{"compound": "orthorhombic VSn3P4PbN11", "space_group": "Cmc21, #36", "system": "for T = 300 K", "method": "ML-r2SCAN meta-GGA", "isotopically pure lattice thermal conductivity [W/(m K)]": 3.9}
{"compound": "orthorhombic BaCa2Ga2N4", "space_group": "P21212, #18", "system": "for T = 300 K", "method": "ML-r2SCAN meta-GGA", "isotopically pure lattice thermal conductivity [W/(m K)]": 3.5}
{"compound": "cubic La6Sb4O12Te3", "space_group": "Fd-3m, #227", "system": "for T = 300 K", "method": "ML-r2SCAN meta-GGA", "isotopically pure lattice thermal conductivity [W/(m K)]": 2.26}
{"compound": "tetragonal LiMnTiO4", "space_group": "P4322, #95", "method": "ML-r2SCAN meta-GGA", "mean lattice thermal conductivity with one isotope of each element at 300 K by the Boltzmann equation in r2SCAN [W/(m K)]": 7.3}